formula, symmetry, case, theory, remark, result
V2Co3Zn, P4/mmm, "neutral Zn vacancy, Zn-rich", ML-r2SCAN meta-GGA, -, defect formation energy 2.04 eV
BeCd7Ga3Cu5Te12O4 (001), I-42m, from the bulk band edges, ML-r2SCAN meta-GGA, -, ionization potential 4.75 eV
amorphous In96As4 oxide, -, -, ML-r2SCAN+rVV10, a learned potential made the glass, density 6.81 g/cm³
H11C17N2O3F7, P-1, -, ML-r2SCAN+rVV10, -, shear modulus 5.7 GPa
C6H8CdI2N4, C2/c, -, ML-r2SCAN+rVV10, -, hole mass 3.04 m_e
β-In2O3/β-Al0.5Ga1.5O3 on β-Ga2O3(010), -, -, an ML model of a dielectric-dependent hybrid+SOC, this method failed a lab check, hole barrier from the first layer into the second 0.08 eV
amorphous Pb36Ba35Bi29 oxide, -, -, ML-r2SCAN meta-GGA, a learned potential made the glass, static dielectric constant 15.7
V2B3SbO12, Cm, -, ML-DD-RSH-CAM, -, estimated band gap 5.42 eV